Zr5Ta4C5N4 in I4/mmm, no. 139 by ML-DFT-r2SCAN -> shear elastic modulus 183 GPa
Si4CoNiP2 in Pm, no. 6 by ML-DFT-r2SCAN -> shear elastic modulus 90 GPa
Ca3Au2Zn in P3m1, no. 156 by ML-DFT-r2SCAN -> shear elastic modulus 14.8 GPa
CoMoH6 in R-3, no. 148 by ML-r2SCAN+U -> shear elastic modulus 46.2 GPa